Machine-learning estimates, not calculations

HfS₂ (0001) (P3̄m1) on top of GeTe (112̄0) (R3m) by ML-estimated r2SCAN+rVV10 -> W_sep 0.3 J/m2
Ba₂Nb₅O₉ (001) (P4/mmm) on top of AlSb (100) (F4̄3m) by ML-estimated r2SCAN+rVV10 (remark: this method failed a lab check: work of separation) -> W_sep 1.5 J/m2
SrTl (110) (Pm3̄m) on top of LaRhO₃ (001) (Pnma) by ML-estimated r2SCAN+rVV10 (remark: this method failed a lab check: work of separation) -> W_sep 2.8 J/m2
Fm-3m Au(110) on Pm-3m NiAl(111) by ML-estimated r2SCAN+rVV10 -> W_sep 3.2 J/m2
Pnma SrZrO3(001) on I-42m Cu2ZnGeSe4(001) by ML-estimated r2SCAN+rVV10 -> W_sep 0.7 J/m2
C (0001) (P6₃/mmc) on top of Ni₃Si (110) (Pm3̄m) by ML-estimated r2SCAN+rVV10 -> W_sep 1.3 J/m2
I-42d CuGaSe2(110) on Cc Cu2SiSe3(010) by ML-estimated r2SCAN+rVV10 -> W_sep 1.1 J/m2
SrRuO₃ (100) (Pnma) on top of BaMoO₃ (110) (Pm3̄m) by ML-estimated r2SCAN+rVV10 -> W_sep 3.7 J/m2
CuInSe₂ (110) (I4̄2d) on top of LaLuO₃ (001) (Pnma) by ML-estimated r2SCAN+rVV10 -> W_sep 1.2 J/m2
Nb₂Se₃ (101̄) (P2₁/m) on top of ZnO (101̄0) (P6₃mc) by ML-estimated r2SCAN+rVV10 (remark: this method failed a lab check: work of separation) -> W_sep 0.6 J/m2
AgMg (110) deposited on valentinite-type Sb₂O₃ (100) by ML-estimated r2SCAN+rVV10 (remark: this method failed a lab check: a work of adhesion's change between two substrates) -> W_sep 0.3 J/m2
CaAg (111) (Cmcm) on top of HoTe (100) (Fm3̄m) by ML-estimated r2SCAN+rVV10 -> W_sep 1.1 J/m2
Sn (110) (I4₁/amd) on top of SrS (100) (Fm3̄m) by ML-estimated r2SCAN+rVV10 (remark: this method failed a lab check: work of separation) -> W_sep 0.4 J/m2
Sn (101) (I4₁/amd) on top of Ti₂AlN (0001) (P6₃/mmc) by ML-estimated r2SCAN+rVV10 -> W_sep 3.3 J/m2
PrCd (100) (Pm3̄m) on top of ScB₁₂ (111) (Fm3̄m) by ML-estimated r2SCAN+rVV10 -> W_sep 4 J/m2
Ta₄N₅ (001) (I4/m) on top of HoTe (100) (Fm3̄m) by ML-estimated r2SCAN+rVV10 -> W_sep 1.7 J/m2
HoTl (110) (Pm3̄m) on top of GeTe (110) (Fm3̄m) by ML-estimated r2SCAN+rVV10 (remark: this method failed a lab check: work of separation) -> W_sep 1.4 J/m2
Nb (110) (Im3̄m) on top of Fe (110) (Im3̄m) by ML-estimated r2SCAN+rVV10 -> W_sep 5 J/m2
Ni (111) (Fm3̄m) on top of BaAgSb (101̄2) (P6₃/mmc) by ML-estimated r2SCAN+rVV10 (remark: this method failed a lab check: work of separation) -> W_sep 1.9 J/m2
YMg (110) (Pm3̄m) on top of PdSb₂ (110) (Pa3̄) by ML-estimated r2SCAN+rVV10 -> W_sep 2.7 J/m2
MgB₂ (0001) (P6/mmm) on top of GaAs (111)B (F4̄3m) by ML-estimated r2SCAN+rVV10 (remark: this method failed a lab check: work of separation) -> W_sep 2 J/m2
SiC (110) (F4̄3m) on top of ZnF₂ (110) (P4₂/mnm) by ML-estimated r2SCAN+rVV10 -> W_sep 2.3 J/m2
I4/m Ti5Te4(110) on P4/mmm FePt(101) by ML-estimated r2SCAN+rVV10 -> W_sep 1.8 J/m2
Os (101̄0) (P6₃/mmc) on top of SnO (001) (P4/nmm) by ML-estimated r2SCAN+rVV10 (remark: this method failed a lab check: work of separation) -> W_sep 1.9 J/m2
I-42d ZnGeP2(100) on Pmc21 AlGaN2(100) [wurtzite (11-20)] by ML-estimated r2SCAN+rVV10 -> W_sep 1.7 J/m2
Ca (001) deposited on Sn-terminated 211 MAX-type Zr₂SnC (0001) by ML-estimated r2SCAN+rVV10 (remark: this method has passed no lab check, and failed one on pairs that react) -> W_sep 2.3 J/m2
C2/m NbTe2(10-1) on Ibam Ba2ZnBi2(010) by ML-estimated r2SCAN+rVV10 (remark: this method failed a lab check: work of separation) -> W_sep 0.6 J/m2
SnO₂ (101) (P4₂/mnm) on top of HfS₃ (001) (P2₁/m) by ML-estimated r2SCAN+rVV10 -> W_sep 0.3 J/m2
P4/mmm FeNi(100) on Pnma CaH2(001) by ML-estimated r2SCAN+rVV10 (remark: this method failed a lab check: work of separation) -> W_sep 1.8 J/m2
TiIr₃ (111) (Pm3̄m) on top of Bi₂OS₂ (001) (P4/nmm) by ML-estimated r2SCAN+rVV10 (remark: this method failed a lab check: work of separation) -> W_sep 1.9 J/m2
V₂AlC (101̄0) (P6₃/mmc) on top of Na (110) (Im3̄m) by ML-estimated r2SCAN+rVV10 -> W_sep 0.9 J/m2
Cu₃Sn (001) (Pmmn) on top of CaZrO₃ (010) (Pnma) by ML-estimated r2SCAN+rVV10 (remark: this method failed a lab check: work of separation) -> W_sep 0.8 J/m2